Surrogate-model predictions

Compound	Space group	System	Theory	Remark	-1/-3 level, VBM-referenced [eV]
monoclinic HfO2	P21/c	first-neighbour pair formed by Ba substituting for Hf and La substituting for Hf	ML-predicted HSE06	shallow levels aren't counted	1.86